Calculated results with some random noise added

Calculations on the C_N substitutional defect directly beside the P_Si substitutional defect in β-Si3N4 with approximate HSE06 yield a binding energy evaluated at mid-gap of 1.66 eV. With approximate HSE06, we obtain for substitutional F on the O sublattice next to N on the O site in monoclinic ZrO2 (space group P21/c) a pair binding energy at total charge -1 of 0.89 eV. With approximate HSE06, we obtain for C occupying one Si site immediately neighbouring one P atom in place of a host Si atom in α-quartz SiO2 (remark: the host may rearrange around C_Si–P_Si(-1)) a transition level above valence band (+1/-1) of 5.33 eV. With approximate HSE06, we obtain for In on the Hf sublattice adjacent to one Sr atom in place of a host Hf atom in monoclinic HfO2 (remark: the host may rearrange around In_Hf–Sr_Hf(-1); the host may rearrange around Sr_Hf(0)) a reaction energy gain for In_Hf(-1) + Sr_Hf(0) → In_Hf–Sr_Hf(-1) of 0.67 eV. Calculations on W_int(0) in MoS2 (bulk 2H, unpaired electrons: 2) with approximate r2SCAN (remark: r2SCAN's barrier changed by +0.12 eV from the smaller supercell to the larger, so it may not be converged in the cell's size; In r2SCAN a form with the displaced host atom further from the guest, or the host further rearranged, lies up to 0.1 eV below the lowest compact form) yield an energy barrier for diffusion (excluding formation) (within the (0 0 1) plane) of 1 eV. With approximate HSE06, we obtain for the oxygen vacancy paired with interstitial hydrogen in rutile SnO2 (space group P42/mnm) a binding energy when E_F lies at the valence band's top of -0.76 eV. With approximate HSE06, we obtain for substitutional Se on the Si sublattice in silicon a E(+2/+1) − E_VBM of 0.69 eV. With approximate HSE06, we obtain for Al on Si's site next to N on C's site in 4H-SiC a binding energy, neutral complex from neutral partners of 4.22 eV. Calculations on the Be_Al-C_As complex in zinc-blende AlAs with approximate HSE06 yield a stabilization energy of the pair in Be_Al(-1) + C_As(-1) → Be_Al–C_As(-2) of -0.72 eV. With approximate HSE06, we obtain for tungsten in place of one hafnium atom in HfZrO4 (space group Pc) (an ordered alloy) (remark: some electrons of W_Hf(-3) may be the host's own; some electrons of W_Hf(-4) may be the host's own) a transition level above valence band (-3/-4) of 5.64 eV. With approximate HSE06, we obtain for the P_Si-V_Ge pair in zinc-blende SiGe (an ordered alloy) (remark: P_Si–v_Ge(0) can rearrange into a lower defect; P_Si(+1) can rearrange into a lower defect; v_Ge(-1) can rearrange into a lower defect) a charge-conserving binding energy for P_Si(+1) + v_Ge(-1) → P_Si–v_Ge(0) of 0.72 eV. Calculations on diffusing Be interstitials [+2] in zinc-blende ZnSe with approximate r2SCAN yield a migration barrier (in all three dimensions) of 0.8 eV.